Rough figures, taken from calculations and perturbed at random.

With the approximate r2SCAN+rVV10 functional, the work of interfacial separation for tetragonal MgH₂(110) on top of tetragonal InGaAs₂(100) [zincblende (110)] works out to 0.7 J m-2.
The work of interfacial separation obtained with approximate r2SCAN+rVV10 for I4/mmm VNi3(001) on I4/mmm Ba4Sb2O(001) (remark: this method failed a lab check: work of separation) is about 2.1 J m-2.
Turning to tetragonal Ni₂B(211) on top of tetragonal ZrS(001), the approximate r2SCAN+rVV10 work of interfacial separation amounts to 2.42 J m-2.
If approximate r2SCAN+rVV10 is used for D8m W₅Si₃(101) on top of monoclinic Ta₂O₅(100) (remark: this method failed a lab check: work of separation), the resulting work of interfacial separation is about 1.8 J m-2.
